Estimates for ideal, clean interfaces

Formula; Theory; Ideal work of separation [J m-2]
cobalt(II) fluoride (100) (P4₂/mnm)/cadmium telluride (100) (F-43m) junction; surrogate r2SCAN+rVV10; 0.42